Surrogate-model predictions

- Si₂N₂O (#36), defect pair of a silicon vacancy defect and a sulfur atom occupying an oxygen lattice site (VSi–SO): ML-predicted HSE06 hybrid DFT (remark: shallow levels aren't counted) transition level above valence band (-2/-4) 5.16 eV
- fluorite CaF₂, defect pair of a tellurium atom occupying a fluorine lattice site and a scandium atom occupying a calcium lattice site (TeF–ScCa): surrogate HSE06 hybrid DFT (remark: shallow levels aren't counted) transition level above valence band (+1/0) 3.7 eV
- monoclinic HfO₂, defect pair of the hydrogen interstitial and an arsenic atom occupying an oxygen lattice site (Hᵢ–As_{O}): surrogate HSE06 hybrid DFT binding energy (positive if they attract) (between neutral defects) 4.01 eV
- In2O3 (Ia-3), N migration by the interstitial mechanism, bixbyite, charge -1: ML-predicted r2SCAN meta-GGA migration barrier 1.82 eV
- Al₂O₃ (aluminum oxide) (#12), diffusion of interstitial arsenic, θ-phase, +1 charge state: surrogate r2SCAN meta-GGA migration barrier 0.54 eV
- alpha-quartz SiO₂ (#154), defect pair of the sodium interstitial and a magnesium atom occupying a silicon lattice site (Naᵢ–Mg_{Si}): ML-predicted HSE06 hybrid DFT binding energy (positive if they attract) (Mg_Si(0) + Na_i(+1) → Mg_Si–Na_i(+1)) 0.99 eV
- GaP (gallium phosphide), defect pair of the potassium interstitial and a nitrogen atom occupying a phosphorus lattice site (Kᵢ–N_{P}): estimated HSE06 hybrid DFT binding energy (positive if they attract) (between neutral defects) 0.03 eV
- wurtzite GaN (P63mc), S on N's site next to interstitial F: ML-estimated HSE06 hybrid DFT binding energy (positive if they attract) (S_N(+1) + F_i(+1) → S_N–F_i(+2)) -0.28 eV
- zircon (ZrSiO₄), defect pair of the copper interstitial and a zirconium vacancy defect (Cuᵢ–Vac_{Zr}): ML-estimated HSE06 hybrid DFT binding energy (positive if they attract) (v_Zr(-4) + Cu_i(+1) → v_Zr–Cu_i(-3)) 3.41 eV
- AlN (aluminum nitride), defect pair of a nitrogen interstitial and the potassium interstitial (Nᵢ–Kᵢ): estimated HSE06 hybrid DFT (remark: shallow levels aren't counted) transition level above valence band (+2/+1) 1.29 eV
- diamond cubic Si (Fd-3m), S on Si's site next to interstitial F: ML-estimated HSE06 hybrid DFT binding energy (positive if they attract) (S_Si(0) + F_i(+1) → S_Si–F_i(+1)) 1.86 eV
- monoclinic Ga₂O₃, defect pair of a tantalum atom occupying a gallium lattice site and a fluorine atom occupying an oxygen lattice site (TaGa–FO): surrogate HSE06 hybrid DFT (remark: shallow levels aren't counted) transition level above valence band (+2/+1) 3.27 eV
- ZnTe (zinc telluride), defect pair of the fluorine interstitial and a bromine atom occupying a tellurium lattice site (Fᵢ–Br_{Te}): surrogate HSE06 hybrid DFT binding energy (positive if they attract) (Br_Te(+1) + F_i(-1) → Br_Te–F_i(0)) 0.66 eV
- monoclinic ZrO₂, defect pair of the lithium interstitial and a fluorine atom occupying an oxygen lattice site (Liᵢ–F_{O}): ML-estimated HSE06 hybrid DFT binding energy (positive if they attract) (F_O(+1) + Li_i(0) → F_O–Li_i(+1)) 0.11 eV
- beta-Si₃N₄ (#176), defect pair of the oxygen interstitial and a sodium atom occupying a silicon lattice site (Oᵢ–Na_{Si}): ML-predicted HSE06 hybrid DFT binding energy (positive if they attract) (Na_Si(+1) + O_i(0) → Na_Si–O_i(+1)) 1.91 eV
- ordered Hf₀.₅Zr₀.₅O₂ (#7), defect pair of the carbon interstitial and a lanthanum atom occupying a hafnium lattice site (Cᵢ–La_{Hf}), an ordered alloy: ML-predicted HSE06 hybrid DFT binding energy (positive if they attract) (La_Hf(-1) + C_i(+1) → La_Hf–C_i(0)) 0.53 eV
- diamond (C), defect pair of a carbon interstitial and substitutional antimony (Cᵢ–Sb_{C}): ML-HSE06 hybrid DFT binding energy (positive if they attract) (Sb_C(+1) + C_i(0) → Sb_C–C_i(+1)) 1.64 eV
- h-BN, defect pair of the potassium interstitial and a silicon atom occupying a nitrogen lattice site (Kᵢ–Si_{N}): ML-estimated HSE06 hybrid DFT (remark: shallow levels aren't counted) transition level above valence band (+1/0) 1.74 eV
- wurtzite ZnO (P63mc), C on Zn's site next to interstitial N: surrogate HSE06 hybrid DFT (remark: shallow levels aren't counted) transition level above valence band (+2/+1) 0.37 eV
- GaSb (gallium antimonide), defect pair of a tellurium atom occupying an antimony lattice site and a carbon atom occupying an antimony lattice site (TeSb–CSb): estimated HSE06 hybrid DFT binding energy (positive if they attract) (between neutral defects) 1.01 eV
- zinc-blende Si₀.₅Ge₀.₅, defect pair of a gallium atom occupying a silicon lattice site and a carbon atom occupying a germanium lattice site (GaSi–CGe), an ordered alloy: estimated HSE06 hybrid DFT binding energy (positive if they attract) (C_Ge(0) + Ga_Si(-1) → C_Ge–Ga_Si(-1)) 0.35 eV
- wurtzite BeO (P63mc), F on O's site next to W on Be's site: surrogate HSE06 hybrid DFT (remark: shallow levels aren't counted) transition level above valence band (-3/-4) 9.33 eV
- 3C-SiC (F-43m), Be on Si's site next to Ti on C's site: surrogate HSE06 hybrid DFT binding energy (positive if they attract) (Fermi level at the conduction band's bottom) 1 eV
- Ge, diffusion of interstitial palladium, +1 charge state: surrogate r2SCAN meta-GGA migration barrier 0.11 eV
- AlAs (aluminum arsenide), diffusion of interstitial helium, neutral: ML-predicted r2SCAN meta-GGA migration barrier 0.93 eV
- 2H-MoS2 (P63/mmc), vacancy of Mo next to interstitial Mn: estimated HSE06 hybrid DFT binding energy (positive if they attract) (Fermi level at the valence band's top) 2.18 eV
- α-quartz GeO₂ (#152), defect pair of the potassium interstitial and a titanium atom occupying a germanium lattice site (Kᵢ–Ti_{Ge}): ML-predicted HSE06 hybrid DFT binding energy (positive if they attract) (Ti_Ge(0) + K_i(-1) → Ti_Ge–K_i(-1)) 0.4 eV
- ZnS (zinc sulfide) (#216), Vac_{Zn}-mediated Sc_{Zn} diffusion, zinc-blende, -1 charge state: ML-estimated HSE06 hybrid DFT migration barrier 1.44 eV
- Y₃Al₅O₁₂ (yttrium aluminum oxide) (#230), diffusion of interstitial calcium, garnet, +2 charge state: ML-predicted HSE06 hybrid DFT migration barrier 0.88 eV
- antiferrodistortive SrTiO₃, defect pair of a phosphorus atom occupying an oxygen lattice site and an aluminum atom occupying a titanium lattice site (PO–AlTi): estimated HSE06 hybrid DFT (remark: shallow levels aren't counted) transition level above valence band (+4/+2) 1.95 eV
- CuAu-type In₀.₅Ga₀.₅As, defect pair of an indium vacancy defect and a magnesium atom occupying a gallium lattice site (VIn–MgGa), an ordered alloy: estimated HSE06 hybrid DFT binding energy (positive if they attract) (Mg_Ga(-1) + v_In(-1) → Mg_Ga–v_In(-2)) 0.02 eV
- hexagonal La2O3 (P-3m1), vacancy of O next to interstitial Li: ML-HSE06 hybrid DFT binding energy (positive if they attract) (v_O(-2) + Li_i(-1) → v_O–Li_i(-3)) 0.57 eV